| compound | theory | density ρ [g/cc] |
|---|---|---|
| GeSbS glass (atomic ratio Ge:Sb:S = 24:45:31) | an ML model of a learned potential | 4.80 |
| As3Se2 glass | an ML model of a learned potential | 4.32 |
| amorphous Ge22Te78 | an ML model of a learned potential | 5.37 |
| Ti–Si–Sc–O–N glass (19.2 at.% Ti, 14.7 at.% Si, 3.8 at.% Sc, 40.6 at.% O and 21.8 at.% N) | an ML model of a learned potential | 3.65 |
| amorphous Ta50Si25Lu25 oxide | an ML model of a learned potential | 5.66 |
| Si–Sr–O–N glass (27.5 at.% Si, 12.4 at.% Sr, 45.7 at.% O and 14.4 at.% N) | an ML model of a learned potential | 3.23 |
| GaGeSiAsS glass (atomic ratio Ga:Ge:Si:As:S = 4:15:4:22:55) | an ML model of a learned potential | 2.92 |
| SiAsTeS glass (atomic ratio Si:As:Te:S = 7:38:18:37) | an ML model of a learned potential | 3.65 |
| Si–Al–Ti–O glass (22.6 at.% Si, 8.7 at.% Al, 3.5 at.% Ti and 65.2 at.% O) | an ML model of a learned potential | 2.35 |
| SiAsSeS glass (atomic ratio Si:As:Se:S = 8:8:66:18) | an ML model of a learned potential | 3.50 |
| GeAsTeS glass (atomic ratio Ge:As:Te:S = 37:25:32:6) | an ML model of a learned potential | 5.00 |
| amorphous Al59As41 oxynitride with 37% N | an ML model of a learned potential | 3.63 |
| Sr–La–Si–O glass (16.9 at.% Sr, 13.2 at.% La, 11.1 at.% Si and 58.8 at.% O) | an ML model of a learned potential | 4.67 |
| AsTe glass (atomic ratio As:Te = 43:57) | an ML model of a learned potential | 5.42 |
| Si–Mg–Nb–O–N glass (30.5 at.% Si, 4.5 at.% Mg, 2.6 at.% Nb, 43 at.% O and 19.3 at.% N) | an ML model of a learned potential | 2.78 |
| Si–Al–O glass (28.8 at.% Si, 5.5 at.% Al and 65.8 at.% O) | an ML model of a learned potential | 2.24 |